compound	functional	remark	electron barrier [eV]
Ca(100)/InPO4(011) interface	ML-r²SCAN+rVV10 with HSE06 band edges	this method failed a lab check	0.47
LaPb3(110)/Sb2TeSe2(0001) interface	ML-r²SCAN+rVV10 with HSE06 band edges	this method failed a lab check	-0.33
hexagonal C(0001)/AgAlS2(101) interface	ML-r²SCAN+rVV10 with HSE06 band edges	this method failed a lab check	1.17
P4/mmm MnAl(001) on Pc Ag2ZnSiS4(010)	ML-r²SCAN+rVV10 with HSE06 band edges	this method failed a lab check	1.10
Zr(10-10)/K2SiF6(111) interface	ML-r²SCAN+rVV10 with HSE06 band edges	this method failed a lab check	2.42
Ta2C(0001)/MgO(100) interface, coincidence cell 2	ML-r²SCAN+rVV10 with HSE06 band edges	this method failed a lab check	2.81
CoSi(111)/HfS3(001) interface	ML-r²SCAN+rVV10 with HSE06 band edges	this method failed a lab check	0.30
Zr(0001)/hexagonal Si3N4(10-10) interface	ML-r²SCAN+rVV10 with HSE06 band edges	this method failed a lab check	3.02
tetragonal YSi2(101)/hexagonal GaN(11-20) interface	ML-r²SCAN+rVV10 with HSE06 band edges	this method failed a lab check	0.89
I41md TaP(101) on P-3m1 Cs2PtC2(10-10)	ML-r²SCAN+rVV10 with HSE06 band edges	this method failed a lab check	1.43
Cu2GeTe3(010)/RbErO2(10-14) interface	ML-r²SCAN+rVV10 with HSE06 band edges	this method failed a lab check; 4f levels left out	3.20
Fm-3m VN(100) on Pnma Sb2S3(100)	ML-r²SCAN+rVV10 with HSE06 band edges	this method failed a lab check	0.07
Pd3Sn(100)/AlN(10-10) interface, coincidence cell 4	ML-r²SCAN+rVV10 with HSE06 band edges	this method failed a lab check	3.43
Ccce AuSn4(010) on P63mc AlN(10-10)	ML-r²SCAN+rVV10 with HSE06 band edges	this method failed a lab check	2.76
Cmc21 MoP2(010) on P42/nmc ZrO2(001)	ML-r²SCAN+rVV10 with HSE06 band edges	this method failed a lab check	1.19
Ir2P(111)/KAlF4(001) interface	ML-r²SCAN+rVV10 with HSE06 band edges	this method failed a lab check	5.58